Ba₄GePTe₂ in P2/m, No. 10
functional: ML-r2SCAN+rVV10
reflectance (550 nm): 24.2 %

Sc5Bi3SbP in P-3m1
functional: ML-r2SCAN+rVV10
reflectance (550 nm): 44.6 %

InZr5 in P-62m
functional: ML-DFT-r2SCAN
reflectance (550 nm): 58.8 %

Hf₉Mg₂V₄Pt₉ in Pmma, No. 51
functional: ML-DFT-r2SCAN
reflectance (550 nm): 52.3 %

NbRhSe₄O in Cmcm, No. 63
functional: ML-r2SCAN+rVV10
reflectance (550 nm): 43.5 %

TiZr3Ga in Cmcm
functional: ML-DFT-r2SCAN
reflectance (550 nm): 56.5 %

La8CAs3Se4 in R-3m
functional: ML-DFT-r2SCAN
reflectance (550 nm): 26.6 %

Sr₂Al₆BAs in R3̄m, No. 166
functional: ML-DFT-r2SCAN
reflectance (550 nm): 56.6 %

RhPdZn₆ in P4/mmm, No. 123
functional: ML-DFT-r2SCAN
reflectance (550 nm): 54.4 %

MgPt₄Zn₂Ge in P4/mmm, No. 123
functional: ML-DFT-r2SCAN
reflectance (550 nm): 51.4 %

Ca₈Pd₂Au in Cm, No. 8
functional: ML-DFT-r2SCAN
reflectance (550 nm): 66.6 %

Hf₄GeB₂As in P6̄m2, No. 187
functional: ML-DFT-r2SCAN
reflectance (550 nm): 47.1 %

SrAu₂Ni₂ in P4/nmm, No. 129
functional: ML-DFT-r2SCAN
reflectance (550 nm): 54.6 %

Rh₃AlB₂ in Ibam, No. 72
functional: ML-DFT-r2SCAN
reflectance (550 nm): 44.1 %

Au2MgTiO in P4/mmm
functional: ML-DFT-r2SCAN
reflectance (550 nm): 52.9 %

BaGa₂Al₂ in P4/nmm, No. 129
functional: ML-DFT-r2SCAN
reflectance (550 nm): 58.9 %